Machine-learning estimates, not calculations

| compound | method | remark | work of separation [J/m2] |
|---|---|---|---|
| Pm-3m NbIr3(111) on Pm-3n V3Si(100) | ML-estimated r2SCAN+rVV10 | - | 5.37 |
| Re(0001) on Ca-ended CaSnO3(010) (orthorhombic perovskite structure) | ML-estimated r2SCAN+rVV10 | this method failed a lab check: a work of adhesion's change between two substrates | 1.3 |
| orthorhombic SrSn (010)/tetragonal SrAu2O4 (110) junction | ML-estimated r2SCAN+rVV10 | this method failed a lab check: work of separation | 3.7 |
| tetragonal TaAs (001)/orthorhombic W2C (010) junction | ML-estimated r2SCAN+rVV10 | - | 4.67 |
| D03 LaMg3 (111)/hexagonal GaN (10-10) junction | ML-estimated r2SCAN+rVV10 | this method failed a lab check: work of separation | 2.45 |
| orthorhombic YGe3 (010)/cubic Ge (100) junction | ML-estimated r2SCAN+rVV10 | this method failed a lab check: work of separation | 2.41 |
| MoSi2-type TaNi2 (110)/cubic LaCd (110) junction | ML-estimated r2SCAN+rVV10 | - | 2.92 |
| L12 Ni3Si (100)/tetragonal TiAl3 (112) junction | ML-estimated r2SCAN+rVV10 | - | 4.69 |